CuAu(101) on top of yttrium orthovanadate (110) | ML-r²SCAN+rVV10 (remark: this method failed a lab check) | work of separation 0.61 J/m2
amorphous (Al2O3)0.248(SiO2)0.382(TiO2)0.344(Y2O3)0.025 | an ML model of a learned potential | density 3.03 g/cc
amorphous Sb84Al16 oxide | ML-r²SCAN+rVV10 (remark: a learned potential made the glass) | density 5.46 g/cc
hexagonal Po6CoTe2 (P-62m, No. 189), (10-12) face | ML-r2SCAN | fluorine adsorption energy calculated with the r²SCAN functional -0.20 eV